Machine-learning estimates, not calculations

Pm-3m LaSn3(100) on Fm-3m BaF2(110) was studied in ML-predicted r²SCAN+rVV10 (remark: this method failed a lab check: work of separation), where its work of separation equals 0.6 J/m².

Within ML-predicted r²SCAN+rVV10, Pm-3m SrMg(110) on R-3m KSmS2(10-14) (remark: this method failed a lab check: work of separation) is found to have a work of separation of 0.8 J/m².

P6_422 TaSi2(0001) on P-6m2 NbN(10-10) was studied in ML-predicted r²SCAN+rVV10, where its work of separation equals 2.8 J/m².

I4_1md NbAs(001) on I4/mmm Ba2ZrS4(001) was studied in ML-predicted r²SCAN+rVV10 (remark: this method failed a lab check: work of separation), where its work of separation equals 1.6 J/m².

Fm-3m Au(100) on P4/nmm CuMnAs(001) was studied in ML-predicted r²SCAN+rVV10, where its work of separation equals 3.1 J/m².

Pnma Co2Si(001) on P-3m1 Ta2C(01-11) was studied in ML-predicted r²SCAN+rVV10, where its work of separation equals 4 J/m².

Fm-3m Pd(100) on I-42m Cu2CdSnS4(001) was studied in ML-predicted r²SCAN+rVV10 (remark: this method failed a lab check: work of separation), where its work of separation equals 1.6 J/m².

Within ML-predicted r²SCAN+rVV10, Pm-3m YPd3(110) on P6/mmm LaCu2(10-11) is found to have a work of separation of 3.3 J/m².

Within ML-predicted r²SCAN+rVV10, the Zn(0001)/TiSi(110) (FeB type) interface (remark: this method has passed no lab check, and failed one on pairs that react) is found to have a work of separation of 1.9 J/m².

Pm-3m BaNbO3(100) on Fm-3m BaO(100) was studied in ML-predicted r²SCAN+rVV10 (remark: this method failed a lab check: work of separation), where its work of separation equals 2.8 J/m².

Pm-3m LuMg(100) on P6/mmm NbB2(0001) was studied in ML-predicted r²SCAN+rVV10, where its work of separation equals 4.7 J/m².

P6/mmm BaAg5(10-10) on Fd-3m SrPd2(100) was studied in ML-predicted r²SCAN+rVV10, where its work of separation equals 2.1 J/m².